compound & method & remark & result \\
\hline
PbSnO$_3$/BiScO$_3$ (substrate: YScO$_3$(001)) & an ML model of a dielectric-dependent hybrid + spin-orbit coupling & this method failed a lab check & valence band offset (PbSnO$_3$ relative to BiScO$_3$) -0.27 eV \\
β-In0.5Ga1.5O3/β-AlIn0.5Ga0.5O3 on β-Ga2O3(001) & an ML model of a dielectric-dependent hybrid + spin-orbit coupling & this method failed a lab check & valence band offset (β-In$_{0.5}$Ga$_{1.5}$O$_3$ relative to β-AlIn$_{0.5}$Ga$_{0.5}$O$_3$) 0.11 eV \\
β-(In$_x$Ga$_{1-x}$)$_2$O$_3$ (x = 0.125)/β-AlIn$_x$Ga$_{1-x}$O$_3$ (x = 0.25) (substrate: β-Ga$_2$O$_3$($\bar{2}$01)) & an ML model of a dielectric-dependent hybrid + spin-orbit coupling & this method failed a lab check & valence band offset (β-In$_{0.25}$Ga$_{1.75}$O$_3$ relative to β-AlIn$_{0.25}$Ga$_{0.75}$O$_3$) 0.20 eV \\
β-(Al$_x$Ga$_{1-x}$)$_2$O$_3$ (x = 0.125)/β-Ga$_2$O$_3$ (substrate: β-Al$_{0.75}$Ga$_{1.25}$O$_3$(001)) & an ML model of a dielectric-dependent hybrid + spin-orbit coupling & this method failed a lab check & valence band offset (β-Al$_{0.25}$Ga$_{1.75}$O$_3$ relative to β-Ga$_2$O$_3$) -0.01 eV \\
β-AlGaO3/β-Al0.25In0.5Ga1.25O3 on β-Al0.25In0.25Ga1.5O3(010) & an ML model of a dielectric-dependent hybrid + spin-orbit coupling & this method failed a lab check & valence band offset (β-AlGaO$_3$ relative to β-Al$_{0.25}$In$_{0.5}$Ga$_{1.25}$O$_3$) -0.12 eV \\
KTa$_x$Nb$_{1-x}$O$_3$ (x = 0.75)/BiInO$_3$ (substrate: SrTiO$_3$(001)) & an ML model of a dielectric-dependent hybrid + spin-orbit coupling & this method failed a lab check & valence band offset (KTa$_{0.75}$Nb$_{0.25}$O$_3$ relative to BiInO$_3$) -0.98 eV \\
β-Al$_{1.25}$In$_{0.25}$Ga$_{0.5}$O$_3$/β-(Al$_x$Ga$_{1-x}$)$_2$O$_3$ (x = 0.125) (substrate: β-Al$_{0.75}$Ga$_{1.25}$O$_3$($\bar{2}$01)) & an ML model of a dielectric-dependent hybrid + spin-orbit coupling & this method failed a lab check & valence band offset (β-Al$_{1.25}$In$_{0.25}$Ga$_{0.5}$O$_3$ relative to β-Al$_{0.25}$Ga$_{1.75}$O$_3$) -0.04 eV \\
Ba0.5Ca0.5Zr0.5Hf0.5O3/SrSnO3 on SrZr0.5Sn0.5O3(001) & an ML model of a dielectric-dependent hybrid + spin-orbit coupling & this method failed a lab check & valence band offset (Ba$_{0.5}$Ca$_{0.5}$Zr$_{0.5}$Hf$_{0.5}$O$_3$ relative to SrSnO$_3$) 0.13 eV \\
Sr$_{0.5}$Pb$_{0.5}$Zr$_{0.75}$Ti$_{0.25}$O$_3$/PbSn$_x$Ti$_{1-x}$O$_3$ (x = 0.5) (substrate: Sr$_{0.5}$Pb$_{0.5}$Zr$_{0.75}$Ti$_{0.25}$O$_3$(001)) & an ML model of a dielectric-dependent hybrid + spin-orbit coupling & this method failed a lab check & valence band offset (Sr$_{0.5}$Pb$_{0.5}$Zr$_{0.75}$Ti$_{0.25}$O$_3$ relative to PbSn$_{0.5}$Ti$_{0.5}$O$_3$) 0.05 eV \\
KNb0.75Sb0.25O3/K0.5Na0.5TaO3 on KNbO3(001) & an ML model of a dielectric-dependent hybrid + spin-orbit coupling & this method failed a lab check & valence band offset (KNb$_{0.75}$Sb$_{0.25}$O$_3$ relative to K$_{0.5}$Na$_{0.5}$TaO$_3$) -0.05 eV \\
β-Al0.75In0.5Ga0.75O3/β-Al0.25Ga1.75O3 on β-In0.25Ga1.75O3(010) & an ML model of a dielectric-dependent hybrid + spin-orbit coupling & this method failed a lab check & valence band offset (β-Al$_{0.75}$In$_{0.5}$Ga$_{0.75}$O$_3$ relative to β-Al$_{0.25}$Ga$_{1.75}$O$_3$) -0.03 eV \\
Sr$_x$Pb$_{1-x}$TiO$_3$ (x = 0.5)/LaScO$_3$ (substrate: LaSc$_{0.5}$In$_{0.5}$O$_3$(001)) & an ML model of a dielectric-dependent hybrid + spin-orbit coupling & this method failed a lab check & valence band offset (Sr$_{0.5}$Pb$_{0.5}$TiO$_3$ relative to LaScO$_3$) 0.91 eV \\